| compound | space group | system | method | formation energy of a pair of neighbouring anti-site defects [eV] |
|---|---|---|---|---|
| Y3Sc3Ga9Sn9Pd4 | P1 | Ga and Pd on each other's sites, charge: 0 | ML-r²SCAN | 0.45 |